ML estimates for real and hypothetical materials (not first-principles results).

Formula & Symmetry & System & Functional & Result \\
\hline
triclinic LuIn$_{4}$BiTe$_{7}$Se$_{6}$ & P1 & at 300 K & ML-r2SCAN+rVV10 & isotope-pure lattice thermal conductivity (LTC) 0.79 W m⁻¹ K⁻¹ \\
triclinic Ba$_{6}$NaB$_{5}$As$_{3}$O$_{10}$ & P$\bar{1}$ & at 300 K & ML-r2SCAN meta-GGA & isotope-pure lattice thermal conductivity (LTC) 1.26 W m⁻¹ K⁻¹ \\
monoclinic K$_{2}$Sn$_{2}$TeS$_{4}$ & C2/c & temperature: 300 & ML-r2SCAN+rVV10 & isotropic average of the lattice thermal conductivity tensor at room temperature without isotopic disorder (phonon Boltzmann equation, r2SCAN meta-GGA) 0.62 W m⁻¹ K⁻¹ \\
monoclinic VFe$_{4}$As$_{3}$O$_{16}$ & P2 & at 300 K & ML-r2SCAN+U & isotope-pure lattice thermal conductivity (LTC) 9.1 W m⁻¹ K⁻¹ \\
orthorhombic MgLaLiTe$_{2}$Se & Cmcm & at 300 K & ML-r2SCAN+rVV10 & isotope-pure lattice thermal conductivity (LTC) 2.03 W m⁻¹ K⁻¹ \\
triclinic LaSc(BO$_{3}$)$_{2}$ & P$\bar{1}$ & - & ML-r2SCAN meta-GGA & isotropic average of the lattice thermal conductivity tensor at room temperature without isotopic disorder (phonon Boltzmann equation, r2SCAN meta-GGA) 3.22 W m⁻¹ K⁻¹ \\
trigonal WPbSeO$_{3}$ & P3m1 & temperature: 300 & ML-r2SCAN+rVV10 & isotropic average of the lattice thermal conductivity tensor at room temperature without isotopic disorder (phonon Boltzmann equation, r2SCAN meta-GGA) 2.17 W m⁻¹ K⁻¹ \\
orthorhombic CaV$_{2}$As$_{2}$P$_{2}$O$_{14}$ & P2$_{1}$2$_{1}$2 & at 300 K & ML-r2SCAN+U & isotope-pure lattice thermal conductivity (LTC) 1.55 W m⁻¹ K⁻¹ \\